# Learned estimates of DFT results for possibly hypothetical materials

compound	space group	case	method	remark	result
La2Pd3GaSn4	P-4m2	-	ML-DFT-r2SCAN	-	Drude plasma frequency 4.2 eV
Au2(S2O5)(SO3)2	C2/c	-	ML-DFT-HSE06	-	optical dielectric constant 3.2
S13H12F3NO2	P21	-	ML-DFT-HSE06	-	estimated energy band gap 4.0 eV
a-Hf-Nb-O (cation ratio Hf:Nb = 78:22)	-	-	ML-r2SCAN with HSE06's shift	a learned potential made the glass; this method failed a lab check	estimated band gap energy by the Tauc method 4.4 eV
InC	F-43m	In–C antisite pair, charge: 0	ML-DFT-r2SCAN	-	energy cost of swapping two nearby atoms 4.0 eV
TiBSi	R3m	-	ML-DFT-r2SCAN	-	intrinsic resistivity at 300 K 14 uOhm cm
VMg$_2$N$_3$	Cmc2$_1$	Ni$_{\mathrm{Mg}}$, in the growth environment that most promotes this defect	ML-r2SCAN with HSE06 band edges	further charges may be stable	formation energy with the Fermi level at midgap 2.0 eV
Re(0001) on LaOCl(001) (matlockite structure)	-	-	ML-r2SCAN+rVV10	this method failed a lab check	interfacial work of separation 0.6 J m-2
WMg$_2$CaN$_4$	Pmn2$_1$	calculated at 300 K	ML-DFT-r2SCAN	-	lattice thermal conductivity κ$_{pure}$ of isotopically pure material 17 W/(m·K)
PuLi$_2$O$_4$	Pnma	-	ML-DFT-r2SCAN	-	conduction-band effective mass 4 m_e
Fr4AuH2Cl	P2/m	-	ML-DFT-HSE06	-	estimated energy band gap 2.5 eV
YNbO$_8$Mo$_2$(010)	Cmce	-	ML-DFT-r2SCAN	-	surface formation energy 1.1 J m-2
As impurity in Ti at T = 600 K	-	-	ML-DFT-r2SCAN	-	grain boundary segregation free energy -0.5 eV
a-SiCaSrO$_x$ (Si:Ca:Sr = 61:21:18)	-	-	ML-r2SCAN with HSE06's shift	a learned potential made the glass; this method failed a lab check	estimated band gap energy by the Tauc method 6.4 eV
Ga(010) on ZnAl$_2$O$_4$(001)	-	-	ML-r2SCAN+rVV10 with HSE06 band edges	-	n-type Schottky barrier height 2.6 eV
TiSn$_7$O$_{16}$	P-1	-	ML-DFT-HSE06	without LO-TO splitting	highest phonon wavenumber at q = 0 (without LO–TO splitting) 786 cm-1